Surrogate-model predictions

Task: estimate the ML-predicted HSE06 hybrid DFT result for a H(i)-Li(i) pair in m-HfO2 (remark: shallow levels aren't counted).
Answer: trap level E_t − E_v (2+/0) 3.71 eV